Crystal, Theory, Free energy change per solute atom on segregation from the bulk to grain boundaries [eV]
germanium in nickel at 500 K, ML-r²SCAN, -0.38
technetium in cobalt at 650 K, ML-r²SCAN, -0.24
tin in tantalum at 700 K, ML-r²SCAN, -0.44
cadmium in cobalt at 400 K, ML-r²SCAN, -0.68
calcium in molybdenum at 450 K, ML-r²SCAN, -1.52
technetium in molybdenum at 600 K, ML-r²SCAN, -0.37
thallium in ruthenium at 550 K, ML-r²SCAN, -0.97
Au in Ti at 550 K, ML-r²SCAN, -0.34
iridium in aluminum at 650 K, ML-r²SCAN, -0.63
carbon in platinum at 450 K, ML-r²SCAN, -0.39
Br in Ni at 600 K, ML-r²SCAN, -1.27
S dissolved in Co (hcp) at 900 K, ML-r²SCAN, -0.92
Mn in Pd at 800 K, ML-r²SCAN, -0.01
germanium in copper at 750 K, ML-r²SCAN, -0.38
bromine in copper at 900 K, ML-r²SCAN, -1.09
Tc in Cu at 550 K, ML-r²SCAN, -0.30